Estimated by a model fitted to DFT

Within estimated r2SCAN+rVV10, Ru2Si (010) grown on LiGa (110) is found to have a work per unit area to separate the interface into two free surfaces of 3 J/m^2. Within estimated r2SCAN+rVV10, Nb3Ge (100) grown on Mg (10-10) is found to have a work per unit area to separate the interface into two free surfaces of 2.5 J/m^2. Zr9S2 (001) grown on ScNbO4 (010) was studied in estimated r2SCAN+rVV10 (remark: this method failed a lab check: work of separation), where its work per unit area to separate the interface into two free surfaces equals 2.3 J/m^2. Within estimated r2SCAN+rVV10, YMg (110) grown on Nb (110) is found to have a work per unit area to separate the interface into two free surfaces of 2.8 J/m^2.